Output of a DFT surrogate for materials that may not exist (not calculations)

With ML-r2SCAN+rVV10 with HSE06 band edges, we obtain for the FeCo(110) (Pm-3m)/tungsten trioxide (001) (P4/nmm) contact (remark: this method failed a lab check) an n-type SBH of -0.78 eV.
With ML-r2SCAN+rVV10 with HSE06 band edges, we obtain for the niobium diselenide (0001) (P6₃/mmc)/LaOS(110) (Cmce) contact (remark: this method failed a lab check) an n-type SBH of 2.41 eV.
With ML-r2SCAN+rVV10 with HSE06 band edges, we obtain for the TaNi₂(001) (I4/mmm)/aluminum niobate (001) (C2/m) contact (remark: this method failed a lab check) an n-type SBH of 0.86 eV.
With ML-r2SCAN+rVV10 with HSE06 band edges, we obtain for P63/mmc Mg(10-10) on I-42d AgInTe2(110) (remark: this method failed a lab check) an n-type SBH of -0.02 eV.
Calculations on the silver(111) (Fm-3m)/barium peroxide (110) (I4/mmm) contact with ML-r2SCAN+rVV10 with HSE06 band edges (remark: this method failed a lab check) yield an n-type SBH of 1.77 eV.
With ML-r2SCAN+rVV10 with HSE06 band edges, we obtain for the tungsten mononitride (0001) (P-6m2)/gallium nitride (111)A (F-43m) contact (remark: this method failed a lab check) an n-type SBH of 0.99 eV.
With ML-r2SCAN+rVV10 with HSE06 band edges, we obtain for the Ti₂InN(0001) (P6₃/mmc)/ruthenium diantimonide (010) (Pnnm) contact (remark: this method failed a lab check) an n-type SBH of -0.11 eV.
With ML-r2SCAN+rVV10 with HSE06 band edges, we obtain for Cmcm Y3Ge4(001) on I-42m Cu2WS4(001) (remark: this method failed a lab check) an n-type SBH of 0.53 eV.